Estimates, from a fitted model

For each compound: ML-estimated Debye temperature [K]; ML-estimated heat of formation [eV per atom]; ML-estimated volume per atom [Å³/atom]; ML-estimated thermal conductivity [W/m·K]
Al3Ge2RhTb3 | 357 -0.9 19.6 12
AlMoRu | 454 -0.41 14.3 30
C2GeHf3 | 445 -1.0 14.5 28
BMo3 | 547 -0.26 12.9 39
CoLaPb2 | 186 -0.37 25 9
NdPdSi | 255 -1.0 20 6.6
Fe4NiO12 | 473 -1.1 11.3 5.4
cubic Sr0.97Fe0.03O (space group Fm-3m, #225) | 418 -3.0 16.9 5.1